Note: every value here is a machine-learned estimate of the named method's result; none was calculated or measured. Some random noise has been added.

Result for Sb on SiGe(110) with one N atom in an interstitial position at the interface (remark: an idealized interface), ML-r2SCAN level, interfacial segregation energy (energy at the preferred interface site, taking the semiconductor interior as zero): -0.6 eV.
Based on ML-r2SCAN, the interfacial segregation energy (energy at the preferred interface site, taking the semiconductor interior as zero) for the Fe_i defect at the SiGe(110) face beneath a layer of ZrGe₂ (remark: an idealized interface) is estimated at about -1.9 eV.
If you need the segregation energy (negative when the best interface site is more stable than a site inside the semiconductor) for the Sb-on-Si substitution at the buried interface of ScB₁₂-covered Si(001) (remark: an idealized interface), ML-r2SCAN gives -0.7 eV.
The ML-r2SCAN result for the segregation energy of Sb at a site normally held by Ge at the interface of CaGe on Ge(001) (remark: an idealized interface) is about -1.6 eV.
